Estimated by a model fitted to DFT

formula; symmetry; system; theory; remark; result
wurtzite BeO; P63mc; Ge on Be's site next to a vacancy of O; estimated HSE06; shallow levels aren't counted; (2+/4+) CTL above the VBM 1.11 eV
zinc-blende GaP; F-43m; Re on Ga's site next to Sc on Ga's site; ML-predicted HSE06; -; association energy (> 0 is attractive) for Re_Ga²⁺ + Sc_Ga⁰ ⇌ (Re_Ga–Sc_Ga)²⁺ 0.1 eV
GaN; P63mc; Mo migration by the interstitial mechanism, wurtzite, charge 0; estimated r2SCAN; -; migration barrier 1.73 eV
aluminum nitride; P6_3mc, no. 186; migration of the S_N–Vac_N pair, wurtzite, q = -2; estimated HSE06; -; migration barrier 5.13 eV
beta-gallium oxide; -; pair made of a substitutional W impurity at the Ga site and a substitutional Zr impurity at the Ga site; ML-estimated HSE06; -; association energy (> 0 is attractive) for neutral defects 0.08 eV
θ-alumina; -; pair made of a substitutional B impurity at the Al site and a substitutional Be impurity at the Al site; ML-HSE06; -; association energy (> 0 is attractive) for B_Al⁺ + Be_Al⁰ ⇌ (B_Al–Be_Al)⁺ 0.35 eV
titanium nitride; Fm-3m, no. 225; migration of the Y_N–Vac_N pair, rock-salt; ML-estimated r2SCAN; -; migration barrier 3.81 eV
HfO2; Pca21; C on O's site next to Re on Hf's site; estimated HSE06; shallow levels aren't counted; (3+/5+) CTL above the VBM 2.46 eV
α-quartz germanium dioxide; P3_121, no. 152; pair made of a substitutional Al impurity at the Ge site and a substitutional S impurity at the O site; ML-predicted HSE06; -; association energy (> 0 is attractive) for E_F at the CBM 0 eV
cubic scandium oxide; Ia-3, no. 206; pair made of Fe in an interstitial position and Li in an interstitial position; ML-estimated HSE06; -; association energy (> 0 is attractive) for Fe_i⁰ + Li_i⁺ ⇌ (Fe_i–Li_i)⁺ 0.25 eV
4H-silicon carbide; P6_3mc, no. 186; pair made of a substitutional Al impurity at the Si site and Li in an interstitial position; ML-predicted HSE06; -; association energy (> 0 is attractive) for Al_Si⁻ + Li_i⁺ ⇌ (Al_Si–Li_i)⁰ 0.76 eV
zinc-blende indium phosphide; -; pair made of a substitutional N impurity at the P site and a substitutional Y impurity at the In site; estimated HSE06; -; association energy (> 0 is attractive) for neutral defects 0.39 eV
IGZO; P2/m, no. 10; pair made of a substitutional Br impurity at the O site and Cr in an interstitial position, long-range-ordered alloy; ML-predicted HSE06; -; association energy (> 0 is attractive) for neutral defects 0.25 eV
zircon (ZrSiO4); -; pair made of a substitutional Ca impurity at the Zr site and a substitutional Nb impurity at the Si site; estimated HSE06; shallow levels aren't counted; (2-/-) CTL above the VBM 5.28 eV
diamond cubic Si; Fd-3m; interstitial Cu next to interstitial N; ML-HSE06; -; association energy (> 0 is attractive) for Cu_i⁺ + N_i⁻ ⇌ (Cu_i–N_i)⁰ 1.48 eV
anatase TiO2; I41/amd; Ga on Ti's site next to interstitial N; ML-estimated HSE06; shallow levels aren't counted; (-/0) CTL above the VBM 2.51 eV
HfZrO4; Pc; La on Hf's site next to interstitial K, an ordered alloy; surrogate HSE06; -; association energy (> 0 is attractive) for E_F at the CBM 0.27 eV
diamond-cubic germanium; -; pair made of substitutional As and N in an interstitial position; ML-predicted HSE06; -; association energy (> 0 is attractive) for As_Ge⁺ + N_i⁻ ⇌ (As_Ge–N_i)⁰ 0.71 eV
cubic gallium arsenide; -; pair made of a substitutional Zn impurity at the Ga site and F in an interstitial position; ML-estimated HSE06; -; association energy (> 0 is attractive) for neutral defects 0.77 eV
aluminum arsenide; F-43m, no. 216; interstitial C (C_i) diffusion, zinc-blende, q = +2; ML-predicted r2SCAN; -; migration barrier 1 eV
CuAu-I ordered In0.5Ga0.5As; P-4m2, no. 115; pair made of a substitutional Sc impurity at the In site and a substitutional Sc impurity at the In site, long-range-ordered alloy; ML-estimated HSE06; -; association energy (> 0 is attractive) for neutral defects -0.03 eV
alpha-quartz silica; P3_221, no. 154; pair made of a substitutional Ga impurity at the Si site and a substitutional Sn impurity at the Si site; ML-HSE06; -; association energy (> 0 is attractive) for neutral defects 0.15 eV
bixbyite indium oxide; -; pair made of a substitutional Ta impurity at the In site and N in an interstitial position; ML-predicted HSE06; shallow levels aren't counted; (2+/3+) CTL above the VBM 1.08 eV
zinc-blende ZnS; F-43m, no. 216; pair made of a substitutional As impurity at the Zn site and a substitutional Cl impurity at the S site; ML-predicted HSE06; shallow levels aren't counted; (+/2+) CTL above the VBM 1.49 eV
cubic boron arsenide; F-43m, no. 216; pair made of a B vacancy defect and Cl in an interstitial position; ML-HSE06; -; association energy (> 0 is attractive) for Vac_B⁰ + Cl_i⁺ ⇌ (Vac_B–Cl_i)⁺ 2.14 eV
C; Fd-3m; Mn on C's site next to O on C's site; ML-predicted HSE06; shallow levels aren't counted; (-/0) CTL below the CBM 2 eV
SnO2; P42/mnm; Pt migration by the interstitial mechanism, rutile, charge +4; surrogate r2SCAN; -; migration barrier 1.56 eV
ZnTe; F-43m; Cu on Zn's site next to Ge on Zn's site; ML-predicted HSE06; -; association energy (> 0 is attractive) for Cu_Zn⁻ + Ge_Zn²⁺ ⇌ (Cu_Zn–Ge_Zn)⁺ 0.65 eV
zinc-blende Si0.5Ge0.5; F-43m, no. 216; pair made of a substitutional Ag impurity at the Si site and a substitutional C impurity at the Si site, long-range-ordered alloy; ML-estimated HSE06; -; association energy (> 0 is attractive) for E_F at the VBM 0.34 eV
zinc-blende gallium antimonide; F-43m, no. 216; pair made of a substitutional C impurity at the Sb site and a substitutional Hf impurity at the Ga site; ML-HSE06; -; association energy (> 0 is attractive) for E_F at the VBM 0.48 eV
A-type lanthanum oxide; -; pair made of a substitutional Zr impurity at the La site and Co in an interstitial position; ML-estimated HSE06; shallow levels aren't counted; (2+/3+) CTL above the VBM 2.31 eV
β-silicon nitride; -; pair made of a substitutional C impurity at the Si site and a substitutional Zr impurity at the Si site; ML-estimated HSE06; -; association energy (> 0 is attractive) for C_Si⁺ + Zr_Si⁰ ⇌ (C_Si–Zr_Si)⁺ 1.03 eV